{"formula": "orthorhombic HoBiS3", "sg": "Pnma", "case": "neutral S vacancy (V(S)), S-rich regime", "xc": "ML-r2SCAN+rVV10", "defect formation enthalpy ΔHf [eV]": 2.37}
{"formula": "Cu2Ga2TeBr3", "sg": "P21", "case": "neutral Cu vacancy, Cu-rich", "xc": "ML-r2SCAN+rVV10", "defect formation enthalpy ΔHf [eV]": -0.10}
{"formula": "orthorhombic Ca2ScInS5", "sg": "Cmc2_1", "case": "neutral Ca vacancy (V(Ca)), Ca-rich regime", "xc": "ML-r2SCAN+rVV10", "defect formation enthalpy ΔHf [eV]": 6.93}
{"formula": "orthorhombic LiYVO4", "sg": "Pmc2_1", "case": "neutral O vacancy (Vac(O)), O-rich regime", "xc": "ML-r2SCAN meta-GGA", "defect formation enthalpy ΔHf [eV]": 4.79}
{"formula": "monoclinic Ta2Mn2N3", "sg": "C2/m", "case": "neutral Ta vacancy (V(Ta)), Ta-rich regime", "xc": "ML-r2SCAN meta-GGA", "defect formation enthalpy ΔHf [eV]": 2.28}
{"formula": "MgTi2O5", "sg": "Cmcm", "case": "neutral O vacancy, O-rich", "xc": "ML-r2SCAN meta-GGA", "defect formation enthalpy ΔHf [eV]": 5.58}
{"formula": "cubic Mg3ZnSe4", "sg": "P-43m", "case": "neutral Mg vacancy (V(Mg)), Mg-rich regime", "xc": "ML-r2SCAN+rVV10", "defect formation enthalpy ΔHf [eV]": 5.61}
{"formula": "monoclinic Mn3Al3Te4S2", "sg": "C2", "case": "neutral Te vacancy (V(Te)), Te-rich regime", "xc": "ML-r2SCAN+rVV10", "defect formation enthalpy ΔHf [eV]": 3.18}
{"formula": "Cs2BeMoO4", "sg": "F-43m", "case": "neutral O vacancy, O-rich", "xc": "ML-r2SCAN meta-GGA", "defect formation enthalpy ΔHf [eV]": 5.47}
{"formula": "trigonal TbAl2Ge2", "sg": "P-3m1", "case": "neutral Ge vacancy (V(Ge)), Ge-rich regime", "xc": "ML-r2SCAN meta-GGA", "defect formation enthalpy ΔHf [eV]": 1.54}
{"formula": "cubic Nb3Cu3O", "sg": "Fd-3m", "case": "neutral O vacancy (V(O)), O-rich regime", "xc": "ML-r2SCAN meta-GGA", "defect formation enthalpy ΔHf [eV]": 5.07}
{"formula": "monoclinic K2NpPuS4", "sg": "P2/m", "case": "neutral S vacancy (V(S)), S-rich regime", "xc": "ML-r2SCAN+rVV10", "defect formation enthalpy ΔHf [eV]": 4.78}